{"compound": "C1 N4 Zr2", "space_group": "P-3m1", "system": "pair of C_N and N_C antisite defects, charge: 0", "method": "ML-r²SCAN", "E_f (close antisite pair) [eV]": 2.71}
{"compound": "I4 Li1 Mg1 Rb1", "space_group": "I-4", "method": "ML-r2SCAN+U+rVV10", "CBM effective mass [m₀]": 0.36}
{"compound": "Ag1 Br6 Cs1 In1", "space_group": "C2", "system": "V_Br^{×}, Br-rich regime", "method": "ML-r2SCAN+rVV10", "energy of formation [eV]": 0.76}
{"compound": "4H-SiC (000-1) contacted by MoN", "method": "ML-r2SCAN with HSE06 band edges", "remark": "this method failed a lab check", "E_c − E_F at the interface [eV]": 1.56}
{"compound": "amorphous S-Ge-As-Te (35 at.% Ge, 24 at.% As and 4 at.% Te, balance S)", "method": "ML-r²SCAN", "remark": "a learned potential made the glass", "zero-frequency dielectric constant": 14.0}
{"compound": "Co2 Fe1 Ge1", "space_group": "Fm-3m", "system": "(110) slab", "method": "ML-r²SCAN", "E_ads of CH3 (r2SCAN) [eV]": 0.42}
{"compound": "Gd2WO6", "space_group": "P212121", "method": "ML-r²SCAN", "hole mass [m₀]": 11.9}
{"compound": "amorphous Se-Sc (18 at.% Sc, balance Se)", "method": "ML-r²SCAN", "remark": "a learned potential made the glass", "zero-frequency dielectric constant": 11.9}
{"compound": "Rh4 Sn3 Y2", "space_group": "Cmce", "method": "ML-r²SCAN", "estimated band gap [eV]": 0.00}
{"compound": "Mo1 S4 W1", "space_group": "Pm", "system": "(011) slab", "method": "ML-r²SCAN", "surface energy γ [J m⁻²]": 0.86}
{"compound": "Ga1 Ni1 O6 Pd1", "space_group": "P42nm", "system": "calculated at 300 K", "method": "ML-r²SCAN", "phonon thermal conductivity of the isotopically pure crystal [W m⁻¹ K⁻¹]": 19.7}
{"compound": "Be4 Te5 Zn1", "space_group": "I-4m2", "system": "N_Te", "method": "an ML model of the study of a defect (r2SCAN+rVV10, against HSE06's band edges)", "remark": "further charges may be stable", "formation energy of the defect with the Fermi level at mid-gap, under growth conditions that favour it [eV]": 1.61}
{"compound": "Be5Si3PoGe7As8", "space_group": "Pm", "system": "interstitial As, in the growth that favours it most", "method": "ML-r2SCAN+rVV10 with HSE06 band edges", "remark": "further charges may be stable", "formation energy for E_F in the middle of the band gap [eV]": 3.43}
{"compound": "amorphous lanthanum hafnium niobium strontium oxide (La0.46Hf0.3Nb0.13Sr0.11O1.725)", "method": "ML-r2SCAN+rVV10", "remark": "a learned potential made the glass", "tensile modulus [GPa]": 90}
{"compound": "(C,Ce)O_x-inserted amorphous SiO2/HfO2 (inserted cations: 75% C, 25% Ce)", "method": "ML-r²SCAN", "remark": "a learned potential made the glass; this method failed a lab check; the HfO2 is largely crystalline", "gate threshold voltage shift [V]": -0.655}
{"compound": "Cu11 Mn33 Sc12", "space_group": "P42/mcm", "method": "ML-r²SCAN", "bulk modulus B_0 [GPa]": 77}